These calculated values have been blurred a little, so none is exact.

The approximate HSE06 functional places the metastable transition level above valence band (+1/0) for the hydrogen–oxygen complex (H_i–O_i) in β-trisilicon tetranitride at 1.54 eV.
Next is platinum interstitial migration in YF3 (yttrium(III) fluoride) (Pnma, #62, orthorhombic, q = +2), where approximate r²SCAN puts the upper bound on the migration barrier (in all three dimensions) at about 2.40 eV.
System: the fluorine–tin complex (F_O–Sn_Ga) in InGaZnO4 (indium gallium zinc oxide) (P2/m, #10, ordered alloy); functional: approximate r²SCAN; lowest energy found relative to the nearest pair (charge +2, 3.94 Å apart): -0.57 eV.
In the approximate r2SCAN (VASP, relaxed) description of the Ga-for-Si substitution at plane 4, site 4 (4-fold coordinated by Si) in a-Ti0.50Si0.50-on-Si contact sample 7, the segregation energy from the bulk is about -0.4 eV.
The binding energy (positive if they attract) (Fermi level at the conduction band's bottom) for the fluorine–germanium complex (F_O–Ge_Si) in α-quartz silicon(IV) oxide (P3221, #154), according to approximate HSE06, is about 1.25 eV.
The approximate r²SCAN functional places the energy relative to the main interface site (as an interstitial, in the interior of In0.25Ga0.75As) for the In0.25Ga0.75As/GaAs(001) heterojunction with an interfacial Cu interstitial (incorporated dose: 1.56x10^14 at/cm2) at -0.1 eV.
The approximate r²SCAN data give the top of the highest hop in which the guest moves for the hafnium–vacancy pair moving on the indium sublattice in InP (indium monophosphide) (q = -2) as 0.71 eV.
The approximate HSE06 value of the binding energy (positive if they attract) (between neutral defects) for the nitrogen–nitrogen complex (N_Si–N_Si) in Si (elemental silicon) is 2.38 eV.
Q: What is the approximate r²SCAN lowest energy found relative to the nearest pair (charge 0, 4.4 Å apart) for the magnesium–sulfur complex (Mg_Si–S_C) in 4H-carborundum? A: about 1.34 eV.
